{"formula": "MgPu(PO₄)₂", "sg": "#12", "xc": "ML-DFT (r2SCAN)", "widest phonon gap [cm-1]": 221}
{"formula": "Nb₃Zn", "sg": "#223", "xc": "ML-DFT (r2SCAN)", "widest phonon gap [cm-1]": 0}
{"formula": "LiAl₃As₂Se₂", "sg": "#115", "xc": "ML-DFT (r2SCAN)", "widest phonon gap [cm-1]": 59}
{"formula": "Mg₃In₂Si₃O₁₂", "sg": "#62", "xc": "ML-DFT (r2SCAN)", "widest phonon gap [cm-1]": 166}
{"formula": "ScMoO₄F", "sg": "#4", "xc": "ML-DFT (r2SCAN)", "widest phonon gap [cm-1]": 174}
{"formula": "La2IrIn", "sg": "Cmcm", "xc": "ML-DFT (r2SCAN)", "widest phonon gap [cm-1]": 0}
{"formula": "Mg₃GaP₃", "sg": "#62", "xc": "ML-DFT (r2SCAN)", "widest phonon gap [cm-1]": 0}
{"formula": "silver selenite", "sg": "#14", "xc": "ML-DFT (r2SCAN)", "widest phonon gap [cm-1]": 189}
{"formula": "KFeMo₂O₈", "sg": "#3", "xc": "ML-r²SCAN+U+rVV10", "widest phonon gap [cm-1]": 215}
{"formula": "ordered Mg₂Ge₀.₅Si₀.₅", "sg": "#123", "xc": "ML-DFT (r2SCAN)", "widest phonon gap [cm-1]": 0}
{"formula": "In₂S₅", "sg": "#9", "xc": "ML-r²SCAN+rVV10", "widest phonon gap [cm-1]": 77}
{"formula": "Mn(BrO₃)₂", "sg": "#205", "xc": "ML-r²SCAN+U", "widest phonon gap [cm-1]": 255}
{"formula": "CaY₂Sc₂TiO₉", "sg": "#62", "xc": "ML-DFT (r2SCAN)", "widest phonon gap [cm-1]": 40}
{"formula": "PbTe₃", "sg": "#11", "xc": "ML-r²SCAN+rVV10", "widest phonon gap [cm-1]": 20}
{"formula": "Ni(NbO₃)(O₂)", "sg": "#1", "xc": "ML-r²SCAN+U+rVV10", "widest phonon gap [cm-1]": 324}
{"formula": "KSrF₃", "sg": "#62", "xc": "ML-DFT (r2SCAN)", "widest phonon gap [cm-1]": 27}